Calculated results with some random noise added

Within approximate HSE06, the nearest-neighbour pair of Li at a site normally held by Zn and Al substituting for Ga in crystalline InGaZnO4, with Ga and Zn ordered in rows is found to have a pair binding energy at total charge 0 of 0.23 eV.
Within approximate HSE06, a single H interstitial as a nearest neighbour of one O atom in an interstitial position in ferroelectric orthorhombic HfO2 is found to have a binding energy (attraction positive) for H_i(-1) + O_i(-2) → H_i–O_i(-3) of 0.56 eV.
A nearest-neighbor pair of a N interstitial and B substituting for Ga in wurtzite GaN was studied in approximate HSE06, where its binding energy (positive if they attract) (B_Ga(0) + N_i(+1) → B_Ga–N_i(+1)) equals 0.89 eV.
Within approximate HSE06, the P_Si-Si_N pair in β-Si3N4 [P63/m] (remark: P_Si–Si_N(0) can rearrange into a lower defect; P_Si–Si_N can rearrange into a lower defect) is found to have a binding energy associated with P_Si(+1) + Si_N(-1) → P_Si–Si_N(0) of 2.86 eV.
Within approximate HSE06, the first-neighbour pair formed by a single Sn atom replacing In and a single O interstitial in bixbyite In2O3 is found to have a pair binding energy for a Fermi level at the conduction band's bottom of 0.74 eV.
Within approximate HSE06, a Te_Si substitution beside substitutional Ge on the Si sublattice in silicon is found to have a pair binding energy at total charge +2 of -0.34 eV.
Within approximate HSE06, a single N atom replacing O immediately neighbouring Sn occupying one Ga site in β-Ga2O3 is found to have a binding energy (attraction positive) for N_O(0) + Sn_Ga(+1) → N_O–Sn_Ga(+1) of -0.12 eV.
Within approximate HSE06, La on Ca's site next to interstitial H in fluorite CaF2 (remark: La_Ca–H_i(+2) is lower with its parts further apart) is found to have a binding energy (positive if they attract) (Fermi level at the host's own trapped hole's level) of -1.05 eV.
Within approximate HSE06, Cd on In's site next to Si on In's site in cubic InP [F-43m] is found to have an equilibrium binding energy at the conduction band's bottom of 0.18 eV.
Within approximate HSE06, the first-neighbour pair formed by the As-on-Ga substitution and the Te_As substitutional defect in zinc-blende GaAs [F-43m] is found to have a binding energy in the neutral charge state of 0.47 eV.
Within approximate HSE06, a complex of Ga replacing a Zr atom and Si in place of one Zr atom in baddeleyite (ZrO2) (remark: the host may rearrange around Ga_Zr–Si_Zr(+2); the host may rearrange around Ga_Zr(+1)) is found to have a pair binding energy at total charge +2 of 0.34 eV.
Within approximate HSE06, Al at a site normally held by Si directly beside a vacancy on the C sublattice in 3C-SiC is found to have a complex binding energy with E_F at mid-gap of 1.38 eV.
The C_Al-V_Al complex in α-Al2O3 was studied in approximate HSE06 (remark: v_Al can rearrange into a lower defect), where its binding energy (positive if they attract) (between neutral defects) equals 5.42 eV.
The Cl_O substitutional defect and N at a site normally held by O side by side in Cu2O [Pn-3m] was studied in approximate HSE06 (remark: Cl_O–N_O can rearrange into a lower defect), where its binding energy in the neutral charge state equals 2.15 eV.
One Mg atom in place of a host Hf atom immediately neighbouring the Al_Hf substitutional defect in Hf0.5Zr0.5O2 in hafnia's polar orthorhombic form, with Hf and Zr in alternate (001) planes was studied in approximate HSE06 (remark: the host may rearrange around Al_Hf–Mg_Hf(0); the host may rearrange around Mg_Hf(0)), where its binding energy with pair and constituents neutral equals 1.49 eV.
Zr on La's site next to interstitial O in hexagonal La2O3 [P-3m1] was studied in approximate HSE06 (remark: a level of Zr_La(0) may be missing), where its binding energy in the neutral charge state equals 2.9 eV.